Surrogate-model predictions:

Q: What does ML-r2SCAN+rVV10 give for 1L-SnSe2 contacted by Cu3Au(111)?
A: The rigid work of separation is 1.36 J m-2.